A fitted model's guesses for known or invented materials:

We ran ML-r2SCAN+D3 on a-Ga–Si–Te–Se (26 at.% Ga, 21 at.% Si, 15 at.% Te and 38 at.% Se) (remark: a learned potential made the glass) and found that its formation energy is -0.35 eV/atom.
When amorphous Zn28Se57S15 is calculated with ML-r²SCAN (remark: a learned potential made the glass), the static dielectric constant is 10.7.
We ran ML-r²SCAN on Fe2Sb2N in P6_3/mmc, No. 194 and found that its bulk modulus is 50.6 GPa.
When the (02-21) surface of TaCO4 in R-3m, No. 166 (from the bulk band edges) is calculated with ML-HSE, the ionization potential is 8.67 eV.
When the ZrO2/SrZr interface, with 7 O/nm² at the interface is calculated with ML-r²SCAN (remark: a learned potential made the glass), the unrelaxed work of separation is 3.31 J/m².
When a film of RuB2 on In2AsP(001) is calculated with ML-r2SCAN with HSE06 band edges (remark: this method failed a lab check), the electron barrier is -0.08 eV.
We ran ML-HSE06 + SOC on Zn0.375Cd0.625S0.0625Se0.9375/AlxGa1−xSb (x = 0.4375), strained to InP (001) (remark: this method failed a lab check) and found that its electron barrier from the first layer into the second is 0.83 eV.
When Sb and Sn on each other's sites in Li2SbSn in Fm-3m (charge: 0) is calculated with ML-r²SCAN, the energy to exchange two nearby atoms is 0.24 eV.